According to ML-r2SCAN+rVV10, SbS8Cl3 (space group P-1) has a hole DOS effective mass of 4.3 m₀.
At the ML-r2SCAN level, CuY₃ (space group #123) shows a cohesive energy (E_coh) of 4.13 eV per atom.